Machine-learning estimates, not calculations

Ti2N(110) [P42/mnm] on a MgMoN2(0001) [P63/mmc] substrate by surrogate r2SCAN+rVV10 (remark: this method failed a lab check: work of separation) → interfacial work of separation 2.97 J m⁻²
Ni3Sn4(20-1) [C2/m] on a PtIn2(111) [Fm-3m] substrate by surrogate r2SCAN+rVV10 → interfacial work of separation 1.61 J m⁻²
Nb(110) [Im-3m] on a TmTl(111) [Pm-3m] substrate by surrogate r2SCAN+rVV10 → interfacial work of separation 2.64 J m⁻²
Zn2SnO4(001) [Imma] [spinel (100)] on a RuSe2(100) [Pa-3] substrate by surrogate r2SCAN+rVV10 → interfacial work of separation 0.81 J m⁻²
Co2Si(001) [Pnma] on a MgPd(100) [Pm-3m] substrate by surrogate r2SCAN+rVV10 → interfacial work of separation 3.13 J m⁻²
R-3m Ba2NF(10-14) on Fm-3m MgS(100) by surrogate r2SCAN+rVV10 → interfacial work of separation 0.69 J m⁻²
MgAu(100) [Pm-3m] on a NiAl(110) [Pm-3m] substrate by surrogate r2SCAN+rVV10 → interfacial work of separation 2.45 J m⁻²
Yb(100) [Fm-3m] on a MgAg(110) [Pm-3m] substrate by surrogate r2SCAN+rVV10 → interfacial work of separation 1.73 J m⁻²
TiAl(101) [P4/mmm] on an As2Te3(100) [C2/m] substrate by surrogate r2SCAN+rVV10 (remark: this method failed a lab check: work of separation) → interfacial work of separation 1.71 J m⁻²
Sc2C(10-10) [P-3m1] on a TiAl(101) [P4/mmm] substrate by surrogate r2SCAN+rVV10 → interfacial work of separation 2.26 J m⁻²
Sm(0001) [P63/mmc] on a SnF3(100) [Fm-3m] substrate by surrogate r2SCAN+rVV10 (remark: this method failed a lab check: work of separation) → interfacial work of separation 3.63 J m⁻²
LaZn5(0001) [P6/mmm] on a TbMg(100) [Pm-3m] substrate by surrogate r2SCAN+rVV10 → interfacial work of separation 2.62 J m⁻²
Cu3Sn(100) [Pmmn] on a BaAgSb(0001) [P63/mmc] substrate by surrogate r2SCAN+rVV10 (remark: this method failed a lab check: work of separation) → interfacial work of separation 0.76 J m⁻²
Sb2Te3(0001) [R-3m] on a BaAl2O4(0001) [P6322] substrate by surrogate r2SCAN+rVV10 → interfacial work of separation 0.42 J m⁻²
ScB2(10-11) [P6/mmm] on an AuZn(110) [Pm-3m] substrate by surrogate r2SCAN+rVV10 → interfacial work of separation 2.82 J m⁻²
CuAu(101) on Y2O3(110) (bixbyite structure) by surrogate r2SCAN+rVV10 (remark: this method failed a lab check: a work of adhesion's change between two substrates) → interfacial work of separation 1.04 J m⁻²
TbHg(100) [Pm-3m] on a CaMoO4(001) [I41/a] substrate by surrogate r2SCAN+rVV10 (remark: this method failed a lab check: work of separation) → interfacial work of separation 2.51 J m⁻²
NbP(101) [I41md] on a WB(001) [I41/amd] substrate by surrogate r2SCAN+rVV10 → interfacial work of separation 3.49 J m⁻²
Li2Te(110) [Fm-3m] on a KCl(100) [Fm-3m] substrate by surrogate r2SCAN+rVV10 → interfacial work of separation 0.32 J m⁻²
ThIr5(10-10) [P6/mmm] on a LaSeF(10-10) [P63/mmc] substrate by surrogate r2SCAN+rVV10 (remark: this method failed a lab check: work of separation) → interfacial work of separation 0.93 J m⁻²
I4/mmm ZrAl3(001) on P63/mcm Zr5Ge3(10-10) by surrogate r2SCAN+rVV10 → interfacial work of separation 3.39 J m⁻²
Lu(0001) [P63/mmc] on a NiSb2(010) [Pnnm] substrate by surrogate r2SCAN+rVV10 → interfacial work of separation 2.76 J m⁻²
LiPd(0001) [P-6m2] on a Ni3N(10-11) [P6322] substrate by surrogate r2SCAN+rVV10 → interfacial work of separation 3.02 J m⁻²
Cr5B3(112) [I4/mcm] on an AlTi4N3(0001) [P63/mmc] substrate by surrogate r2SCAN+rVV10 → interfacial work of separation 5.43 J m⁻²